Surrogate-model predictions

crystal, functional, remark, result
Fm-3m ZrB12(100) on C2/c Ta6S(10-1), ML-predicted r2SCAN+rVV10, -, interface separation energy 4.36 J m⁻²
cobalt aluminide (110) bonded to potassium chloride (001), ML-predicted r2SCAN+rVV10, this method failed a lab check: a work of adhesion's change between two substrates, work of interfacial separation per unit area 0.35 J m⁻²
R-3m cuprous chromite (1-102) on an I-42d silver aluminum sulfide (101) substrate, ML-predicted r2SCAN+rVV10, -, interface separation energy 1.43 J m⁻²
Pnma Co2Si(001) on I41/a ZrGeO4(001), ML-predicted r2SCAN+rVV10, this method failed a lab check: work of separation, interface separation energy 1.14 J m⁻²
P-3m1 Ge2As2Te5(0001) on R-3c Al2O3(0001), ML-predicted r2SCAN+rVV10, -, interface separation energy 0.48 J m⁻²
P6/mmm titanium diboride (10-12) on a Fm-3m platinum(110) substrate, ML-predicted r2SCAN+rVV10, -, interface separation energy 5.3 J m⁻²
Fm-3m Pt(110) on R-3m RbNdO2(10-14), ML-predicted r2SCAN+rVV10, this method failed a lab check: work of separation, interface separation energy 1.51 J m⁻²
Im-3m molybdenum(100) on a Cmcm thallium iodide (010) substrate, ML-predicted r2SCAN+rVV10, this method failed a lab check: work of separation, interface separation energy 1.38 J m⁻²
Pm-3m CoGa(111) on a P-3m1 platinum ditelluride (0001) substrate, ML-predicted r2SCAN+rVV10, -, interface separation energy 2.17 J m⁻²
R-3m RbYS2(0001) on a P-3m1 CaCd2Sb2(0001) substrate, ML-predicted r2SCAN+rVV10, -, interface separation energy 0.24 J m⁻²
Fm-3m LaH2(110) on Pmmn RuB2(110), ML-predicted r2SCAN+rVV10, -, interface separation energy 2.11 J m⁻²
Fd-3m HfW2(111) on a Pm-3m TiRu(100) substrate, ML-predicted r2SCAN+rVV10, -, interface separation energy 5.32 J m⁻²
Cmcm CaTi2O4(001) on a P63/mmc nickel arsenide (10-10) substrate, ML-predicted r2SCAN+rVV10, -, interface separation energy 1.81 J m⁻²
Pmc21 InGaN2(110) [wurtzite (10-10)] on Fm-3m Li2O(111), ML-predicted r2SCAN+rVV10, -, interface separation energy 1.52 J m⁻²
titanium aluminide (101) bonded to palladium silicide (10−11), ML-predicted r2SCAN+rVV10, "this method has passed no lab check, and failed one on pairs that react", work of interfacial separation per unit area 3.2 J m⁻²
P63/mmc Re(10-11) on R-3m B(10-11), ML-predicted r2SCAN+rVV10, this method failed a lab check: work of separation, interface separation energy 4.91 J m⁻²